Calculated results with some random noise added

approximate HSE06 predicts that C on O's site next to Sr on Hf's site in HfO2 (space group Pca21) has a binding energy E_b (C_O[+1] + Sr_Hf[−2] → (C_O–Sr_Hf)[−1], positive means attraction) of 1.58 eV. approximate HSE06 gives C on Si's site next to Ti on Si's site in beta-Si3N4 (space group P63/m) a binding energy E_b (C_Si[−1] + Ti_Si[−1] → (C_Si–Ti_Si)[−2], positive means attraction) of 0.35 eV. approximate HSE06 gives F at an interstitial site complexed with O at an interstitial site in 4H-SiC a binding energy E_b (F_i[+1] + O_i[0] → (F_i–O_i)[+1], positive means attraction) of 1.99 eV. approximate HSE06 predicts that a Fe substitutional on Ga complexed with a Ge substitutional on Ga in hexagonal GaN has a binding energy E_b (Fermi level in the middle of the gap, positive means attraction) of 0.29 eV.